A machine-learned model estimated all of the following values to approximate the stated functional; they are not calculations or measurements. Some random noise has been added.

Based on ML-estimated HSE06, the total vacancy-dopant binding energy for a vacancy whose nearest neighbours include two Sb and one As in diamond-cubic germanium (remark: all defects neutral) is estimated at about 4.7 eV.
For the complex formed by a Mn interstitial and a Na interstitial in zincblende SiGe (an ordered alloy), ML-estimated HSE06 gives the binding energy E_b for neutral defects (positive = bound) as 1.09 eV.
For the E_b (isolated defects minus complex) for neutral defects for the Zn_i-Bi_Si complex in elemental silicon-I, the ML-estimated HSE06 value is 0.3 eV.
In ML-estimated HSE06, the binding energy of the complex for neutral pair from neutral constituents (positive means attraction) associated with Be on Si's site next to W on Si's site in diamond cubic Si (Fd-3m) is about 0.92 eV.
The binding energy E_b for neutral defects (> 0 is attractive) for a H-for-Ge substitution adjacent to a Sr-for-Ge substitution in zincblende Si₀.₅Ge₀.₅ (ordered mixed crystal), according to ML-estimated HSE06, is about 2.4 eV.
In this work, the total binding energy (fully separated minus clustered, neutral charge states throughout) for a vacancy with one Mg and two Sn on neighbouring lattice sites in Si at the ML-estimated HSE06 level is 3.85 eV.
Note on Nb at the Si position complexed with an interstitial N atom in zinc-blende Si0.5Ge0.5 (atomically ordered alloy): association energy for neutral pair from neutral constituents (positive means attraction) with ML-estimated HSE06 is 2.7 eV.
With ML-estimated HSE06, the binding energy (positive if they attract) (between neutral defects) for a pair made of a Fe-for-Si substitution and interstitial vanadium in zinc-blende Si0.5Ge0.5 (an ordered alloy) is about 2.39 eV.
Density functional theory with ML-estimated HSE06 puts the incremental binding energy (separate cluster and interstitial minus the combined complex, all neutral) for the complex formed when the Ag interstitial joins a monovacancy with three S substituted in its first shell in germanium (Ge) at 2.6 eV.
When the hafnium–magnesium complex (Hf(Si)–Mg(Si)) in elemental silicon (Si) is treated with ML-estimated HSE06, the binding energy (neutral defects, energy cost of separating the pair) is 1.6 eV.
If you need the pairing energy for neutral defects (isolated defects minus complex) for a Ge vacancy adjacent to substitutional O on the Ge site in zinc-blende Si₀.₅Ge₀.₅ (ordered alloy structure), ML-estimated HSE06 gives 1.9 eV.
If ML-estimated HSE06 is used for a monovacancy with two Be substituted in its first shell in α-germanium after capturing interstitial vanadium, the resulting interstitial binding energy (relative to the existing neutral cluster and a distant neutral interstitial, positive if bound) is about 2.0 eV.
ML-estimated HSE06 | a vacancy decorated with three Mg on adjacent substitutional sites in diamond cubic silicon (Fd-3m) with interstitial W attached (remark: all defects neutral) | interstitial-to-cluster binding energy | 1.5 eV
For reference, the ML-estimated HSE06 binding energy Eb (isolated defects minus complex) for neutral pair from neutral constituents for the Pt–W complex (Pt_Si–W_Si) in diamond cubic Si is 0.8 eV.
For the total binding energy (fully separated minus clustered, neutral charge states throughout) for a vacancy with two Te and one C on neighbouring lattice sites in diamond cubic silicon (Fd3̄m), the ML-estimated HSE06 value is 6.27 eV.
The ML-estimated HSE06 pair binding energy for neutral defects (positive = bound) for As on Si's site next to W on Ge's site in zinc-blende SiGe (F-43m, an ordered alloy) is 1.6 eV.
With the ML-estimated HSE06 functional, the binding energy (positive if they attract) (between neutral defects) for the Ca(Si)–Cᵢ center in diamond cubic elemental silicon works out to 2.6 eV.
